crystal & space group & method & predicted smallest direct gap including spin–orbit coupling (SOC) [eV] \\
\hline
KAgZn$_2$Cl$_6$ & C2/c, no. 15 & ML-HSE06 hybrid DFT & 4.29 \\
AtCl & Cmcm, no. 63 & ML-HSE06 hybrid DFT & 1.87 \\